Estimated by a model fitted to DFT

According to ML-estimated r²SCAN+rVV10, a Pm3̄m TmMg (100)/C2/m Ni₃Sn₄ (201̄) junction has a work of separation of 3.1 J/m².
At the ML-estimated r²SCAN+rVV10 level, a Cmcm YGe (001)/I4/mcm TiSb₂ (101) junction shows a work of separation of 1.5 J/m².
At the ML-estimated r²SCAN+rVV10 level, a Fm3̄m Pb (111)/P6₃/mmc YSF (0001) junction (remark: this method failed a lab check: work of separation) shows a work of separation of 0.4 J/m².
According to ML-estimated r²SCAN+rVV10, a Fm3̄m Li₂Se (110)/F4̄3m AlAs (110) junction has a work of separation of 1.3 J/m².
According to ML-estimated r²SCAN+rVV10, a C2/c Ta₂O₅ (100)/R3̄m NaRhO₂ (0001) junction has a work of separation of 1 J/m².
At the ML-estimated r²SCAN+rVV10 level, a P6/mmm TaB₂ (101̄2)/Im3̄m Mo (100) junction shows a work of separation of 5.8 J/m².
According to ML-estimated r²SCAN+rVV10, P4/mmm MnPt(101) on Fm-3m SrTe(100) (remark: this method failed a lab check: work of separation) has a work of separation of 1.1 J/m².
At the ML-estimated r²SCAN+rVV10 level, a P6₃/mmc Os (0001)/P4/nmm LaOF (101) junction (remark: this method failed a lab check: work of separation) shows a work of separation of 1.2 J/m².
At the ML-estimated r²SCAN+rVV10 level, a Pm3̄m RbCaF₃ (110)/F4̄3m ScNiBi (110) junction shows a work of separation of 1.2 J/m².
According to ML-estimated r²SCAN+rVV10, Fd-3m LaMg2(111) on Pm-3n Cr3Si(111) has a work of separation of 3.2 J/m².
According to ML-estimated r²SCAN+rVV10, a Pm3̄n W (100)/Fm3̄m TiC (100) junction has a work of separation of 4.2 J/m².
According to ML-estimated r²SCAN+rVV10, a R3̄c Ni₃C (101̄4)/Pm3̄m ZrRu (100) junction has a work of separation of 4.9 J/m².
According to ML-estimated r²SCAN+rVV10, a Pm3̄m LaPb₃ (111)/Fm3̄m Co₂FeAl (111) junction has a work of separation of 2.5 J/m².
According to ML-estimated r²SCAN+rVV10, Pm-3m Ba3SnO(100) on I4/mmm In(001) has a work of separation of 1.3 J/m².
At the ML-estimated r²SCAN+rVV10 level, a P6/mmm TaB₂ (101̄2)/P6₃/mmc Ru (101̄0) junction shows a work of separation of 4.7 J/m².
At the ML-estimated r²SCAN+rVV10 level, the Cu (111)–MoC (101̄1) interface (remark: this method has passed no lab check, and failed one on pairs that react) shows a work of separation of 3.1 J/m².